Estimates, from a fitted model

# ML-estimated total thermal conductivity [W/(cm K)]; ML-estimated energy of formation [eV/atom]; ML-estimated Debye characteristic temperature [kelvin]; ML-estimated hardness [HV]; ML-estimated Youngs modulus [gigapascals]
Yb₃Ta₄Fe₃O₁₉: 0.0355 -3.00 421 1000 198
F₂O₂Pb₃: 0.0110 -1.70 168 200 45.1
EuMo6Te8: 0.0167 -0.48 179 280 56
CsRb3Se2 (C2/m): 0.0098 -1.30 127 40 15.8
BaGa2GeO6 (R3): 0.0269 -2.43 423 900 136
TlYbS₂: 0.0136 -1.52 194 180 63
NaYSe₂: 0.0312 -1.95 267 180 65
Ba₅Te₂C₂O₁₅: 0.0144 -2.40 301 350 75
CsSbWSe₆ (Fd3̄m): 0.0067 -0.50 127 120 21.1
Li₆Zr₃W₂S₃O₂₄: 0.0193 -2.47 424 410 93
LuPH₅CO₇: 0.0139 -1.88 346 210 44.2
MoV2 (P63/mmc): 0.445 -0.10 397 508 155
Rb₄SiO₄: 0.0084 -2.29 225 230 35.3
Cr3Sn2Te6: 0.0124 -0.33 186 200 54
CaGe₄H₈C₂S₂N₂: 0.0213 -0.28 255 230 26.7
Sr₂Sm₂Ti₆O₁₇: 0.0146 -3.48 526 900 211
Ta₆FeBi₂: 0.057 -0.01 241 583 170
ScZnGeAs₃: 0.0284 -0.55 292 500 83
Na₀.₇Rb₀.₃Br: 0.0145 -1.91 183 15 23.5
Rb₃AsSe₃: 0.0067 -1.06 141 67 18.4
Zr₀.₀₃Sc₀.₉₇Fe₄P₂: 0.091 -0.69 425 743 161
Tb3NO7: 0.0153 -2.96 398 617 150
NI: 0.0259 0.57 120 80 16.3
Cd₄GdIn₃O₁₀: 0.0301 -1.88 342 649 124